These calculated values have been blurred a little, so none is exact

{"compound": "zinc-blende GaAs", "system": "Cu occupying one Ga site as a nearest neighbour of a single Si atom replacing As", "method": "approximate HSE06", "remark": "Cu_Ga–Si_As can rearrange into a lower defect", "binding energy (positive if they attract) (Cu_Ga(0) + Si_As(-1) → Cu_Ga–Si_As(-1)) [eV]": 0.62}
{"compound": "HfZrO4", "space_group": "Pc", "system": "substitutional F on the O sublattice beside Al on the Zr site, an ordered alloy", "method": "approximate HSE06", "binding energy (positive if they attract) (Al_Zr(0) + F_O(+1) → Al_Zr–F_O(+1)) [eV]": -0.18}
{"compound": "wurtzite GaN", "system": "F at an interstitial site with a vacant Ga site as its nearest neighbour", "method": "approximate HSE06", "remark": "v_Ga–F_i can rearrange into a lower defect; F_i can rearrange into a lower defect", "charge-conserving binding energy for v_Ga(0) + F_i(-1) → v_Ga–F_i(-1) [eV]": 1.74}
{"compound": "4H-SiC", "system": "Al at a site normally held by Si adjacent to a vacancy on the Si sublattice", "method": "approximate HSE06", "remark": "Al_Si–v_Si can rearrange into a lower defect; v_Si can rearrange into a lower defect", "fixed-charge binding energy for Al_Si(-1) + v_Si(-2) → Al_Si–v_Si(-3) [eV]": -1.19}
{"compound": "hexagonal La2O3", "space_group": "P-3m1", "system": "Ge_La-V_O pair", "method": "approximate HSE06", "neutral binding energy [eV]": 2.48}
{"compound": "HfO2", "space_group": "Pca21", "system": "vacant O site beside a vacant Hf site", "method": "approximate HSE06", "remark": "the host may rearrange around v_Hf–v_O(0); v_Hf can rearrange into a lower defect", "binding energy for v_Hf(-2) + v_O(+2) → v_Hf–v_O(0) [eV]": 2.53}
{"compound": "bixbyite Sc2O3", "system": "Zr substituting for Sc next to a vacant O site", "method": "approximate HSE06", "fixed-charge binding energy for Zr_Sc(-1) + v_O(-1) → Zr_Sc–v_O(-2) [eV]": 0.09}
{"compound": "monoclinic ZrO2", "space_group": "P21/c", "system": "germanium atom occupying a zirconium site next to a La_Zr substitution", "method": "approximate HSE06", "remark": "the host may rearrange around La_Zr(+2)", "binding energy for E_F pinned at the host's own trapped hole's level [eV]": 0.61}
{"compound": "β-Si3N4", "system": "C on the N sublattice in the first coordination shell of a single C atom replacing N", "method": "approximate HSE06", "binding energy (positive if they attract) (Fermi level at mid-gap) [eV]": 0.36}
{"compound": "HfSiO4", "space_group": "I41/amd", "system": "substitutional Y on the Hf sublattice beside B at a Si site", "method": "approximate HSE06", "Fermi-level-dependent binding energy at the valence band's top [eV]": 0.78}
{"compound": "α-CaF2", "system": "Y substituting for Ca next to a V_F vacancy", "method": "approximate HSE06", "stabilization energy of the pair in Y_Ca(+1) + v_F(-1) → Y_Ca–v_F(0) [eV]": 1.05}
{"compound": "diamond cubic Si", "system": "interstitial carbon beside substitutional phosphorus on the silicon sublattice", "method": "approximate HSE06", "binding energy (Fermi level at mid-gap) [eV]": 0.89}
{"compound": "bulk hexagonal BN", "system": "Mg_B-V_N pair", "method": "approximate HSE06", "binding energy with pair and constituents neutral [eV]": 6.12}
{"compound": "beta-Ga2O3", "system": "Fe on Ga's site next to Sn on Ga's site", "method": "approximate HSE06", "binding energy of the +1 complex [eV]": -0.24}
{"compound": "zinc-blende ZnSe", "system": "nearest-neighbour pair of Cl occupying one Se site and Cl substituting for Se", "method": "approximate HSE06", "remark": "the host may rearrange around Cl_Se–Cl_Se(0)", "binding energy of the 0 complex [eV]": 0.41}
{"compound": "rutile GeO2", "space_group": "P42/mnm", "system": "complex of interstitial H and interstitial H at nearest-neighbour separation", "method": "approximate HSE06", "equilibrium binding energy at the conduction band's bottom [eV]": -0.24}
{"compound": "alpha-Al2O3", "system": "1NN complex of substitutional Ga on the Al site with Zr substituting for Al", "method": "approximate HSE06", "pair binding energy at total charge +1 [eV]": 0.08}
{"compound": "diamond", "system": "complex of As in place of one C atom and As substituting for C", "method": "approximate HSE06", "remark": "As_C–As_C(-1) has rearranged away from the named sites; the host may rearrange around As_C–As_C(-1); As_C–As_C(-1) may not be converged", "Fermi-level-dependent binding energy at the conduction band's bottom [eV]": 1.8}
{"compound": "bixbyite In2O3", "system": "Hf on In's site next to N on O's site", "method": "approximate HSE06", "remark": "Hf_In–N_O(+5) has rearranged away from the named sites; Hf_In–N_O(+5) may not be converged", "pair binding energy at total charge +5 [eV]": -1.51}
{"compound": "zinc-blende AlAs", "space_group": "F-43m", "system": "Te_As-V_As complex", "method": "approximate HSE06", "remark": "Te_As–v_As can rearrange into a lower defect", "binding energy for all-neutral constituents [eV]": 1.31}
{"compound": "In0.5Ga0.5As, with In and Ga in alternate (001) planes (the real alloy is mostly random)", "system": "C in place of one As atom paired with a H atom at an interstitial site", "method": "approximate HSE06", "pair binding energy for a Fermi level at the conduction band's bottom [eV]": 1.46}
{"compound": "rutile SnO2", "system": "Ta on Sn's site next to Zn on Sn's site", "method": "approximate HSE06", "complex binding energy with E_F at the conduction band's bottom [eV]": 1.68}
{"compound": "α-quartz SiO2", "system": "hafnium on the silicon site paired with a fluorine interstitial", "method": "approximate HSE06", "remark": "Hf_Si–F_i(+1) can rearrange into a lower defect; Hf_Si–F_i can rearrange into a lower defect; the host may rearrange around Hf_Si–F_i(+1); F_i(+1) can rearrange into a lower defect; F_i can rearrange into a lower defect", "binding energy (positive if they attract) (Hf_Si(0) + F_i(+1) → Hf_Si–F_i(+1)) [eV]": 0.49}
{"compound": "tetragonal SrTiO3", "space_group": "I4/mcm", "system": "nearest-neighbour pair of F occupying one O site and Nb at a site normally held by Ti", "method": "approximate HSE06", "remark": "sensitive to the host's soft mode; the perfect host can distort, which the reference lacks", "binding energy for E_F pinned at the conduction band's bottom [eV]": -0.58}